Estimated by a model fitted to DFT

HfO2 [Pca21], N on O's site next to a vacancy of Hf; ML-hybrid DFT (HSE06); binding energy E_b (N_O (q = -1) + V_Hf (q = -4) -> (N_O–V_Hf) (q = -5), > 0 is attractive): -0.75 eV